Estimates, from a fitted model

Typical ML-estimated volume per atom of Rb<sub>2</sub>Lu<sub>2</sub>U<sub>2</sub>O<sub>17</sub>: 17.3 Å³
% Th3In13Rh4: ML-estimated volume per atom = 22.5 Å³